Crystal  Space group  Functional  Remark  Ionisation energy [eV]
Dy2Se2S(103)  Pnma, No. 62  ML-r2SCAN+rVV10  4f levels left out  5.8
Na2Ge2O5(110)  Ima2, No. 46  ML-r2SCAN meta-GGA  -  5.4